{"formula": "LaNiRhGe2", "sg": "I-4m2, No. 119", "xc": "ML-r²SCAN", "interband ε2 (1.25 eV)": 17.4}
{"formula": "SnBiNi2", "sg": "I4/mmm, No. 139", "xc": "ML-r²SCAN", "interband ε2 (1.25 eV)": 29.3}
{"formula": "Fe4Cu4Mo", "sg": "Pm-3n", "xc": "ML-r²SCAN", "interband ε2 (1.25 eV)": 37.7}
{"formula": "Y4MgNi2Sn6Rh", "sg": "P-3m1, No. 164", "xc": "ML-r²SCAN", "interband ε2 (1.25 eV)": 24.4}
{"formula": "YPdPtSi", "sg": "P4/nmm, No. 129", "xc": "ML-r²SCAN", "interband ε2 (1.25 eV)": 21.6}
{"formula": "Er9Al9In8NiRh3", "sg": "Ima2", "xc": "ML-r²SCAN", "interband ε2 (1.25 eV)": 28.0}
{"formula": "NbTiB4", "sg": "P6/mmm, No. 191", "xc": "ML-r²SCAN", "interband ε2 (1.25 eV)": 23.0}
{"formula": "CaCu6Ag4", "sg": "P-6m2, No. 187", "xc": "ML-r²SCAN", "interband ε2 (1.25 eV)": 19.2}
{"formula": "Ta4CoGe8", "sg": "Pmm2, No. 25", "xc": "ML-r²SCAN", "interband ε2 (1.25 eV)": 26.8}
{"formula": "Re3Ge", "sg": "C2", "xc": "ML-r²SCAN", "interband ε2 (1.25 eV)": 30.4}
{"formula": "Sc4SnBiSe2", "sg": "P2/m, No. 10", "xc": "ML-r²SCAN+rVV10", "interband ε2 (1.25 eV)": 14.4}
{"formula": "Y3Sn", "sg": "Pm-3n, No. 223", "xc": "ML-r²SCAN", "interband ε2 (1.25 eV)": 26.9}
{"formula": "GeC4As3", "sg": "R3m, No. 160", "xc": "ML-r²SCAN+rVV10", "interband ε2 (1.25 eV)": 3.46}
{"formula": "Zr3Cu3Al2", "sg": "P6_3/mcm, No. 193", "xc": "ML-r²SCAN", "interband ε2 (1.25 eV)": 32.4}
{"formula": "Y4AsOSe2", "sg": "P2/m, No. 10", "xc": "ML-r²SCAN+rVV10", "interband ε2 (1.25 eV)": 12.2}
{"formula": "Si2Pt6SnB", "sg": "R-3m, No. 166", "xc": "ML-r²SCAN", "interband ε2 (1.25 eV)": 26.7}
{"formula": "HfCu2Ni", "sg": "P4/mmm", "xc": "ML-r²SCAN", "interband ε2 (1.25 eV)": 22.4}
{"formula": "VNi4P2", "sg": "P4_2/mnm, No. 136", "xc": "ML-r²SCAN", "interband ε2 (1.25 eV)": 31.0}
{"formula": "Tb6Zr6Nb4N13", "sg": "R-3m", "xc": "ML-r²SCAN", "interband ε2 (1.25 eV)": 26.6}
{"formula": "Sc2In3Si2", "sg": "C2/m, No. 12", "xc": "ML-r²SCAN", "interband ε2 (1.25 eV)": 38.2}
{"formula": "HfNiRhAl", "sg": "F-43m, No. 216", "xc": "ML-r²SCAN", "interband ε2 (1.25 eV)": 23.1}
{"formula": "BaCoAgAl5", "sg": "Imm2", "xc": "ML-r²SCAN", "interband ε2 (1.25 eV)": 26.1}
{"formula": "Al2Pt2Zn3", "sg": "C2/m, No. 12", "xc": "ML-r²SCAN", "interband ε2 (1.25 eV)": 23.7}
{"formula": "MgCu2Si", "sg": "P2_1/m, No. 11", "xc": "ML-r²SCAN", "interband ε2 (1.25 eV)": 23.1}
{"formula": "ZrAu2Zn3", "sg": "P6/mmm, No. 191", "xc": "ML-r²SCAN", "interband ε2 (1.25 eV)": 27.9}
{"formula": "Pr2VNi6Ru3", "sg": "P4/mbm, No. 127", "xc": "ML-r²SCAN", "interband ε2 (1.25 eV)": 47.8}
{"formula": "Ba4Ta5Pd6W5", "sg": "P2_1, No. 4", "xc": "ML-r²SCAN", "interband ε2 (1.25 eV)": 24.3}
{"formula": "LaPt2VGa", "sg": "I-4m2, No. 119", "xc": "ML-r²SCAN", "interband ε2 (1.25 eV)": 28.1}
{"formula": "SrCaNi3", "sg": "Cmcm", "xc": "ML-r²SCAN", "interband ε2 (1.25 eV)": 20.1}
{"formula": "Ti4Pd2Sb3", "sg": "Amm2", "xc": "ML-r²SCAN", "interband ε2 (1.25 eV)": 29.0}
{"formula": "ZnHfAgAl", "sg": "P4mm, No. 99", "xc": "ML-r²SCAN", "interband ε2 (1.25 eV)": 29.7}
{"formula": "BaLa2Rh2In2", "sg": "P4/mmm, No. 123", "xc": "ML-r²SCAN", "interband ε2 (1.25 eV)": 20.5}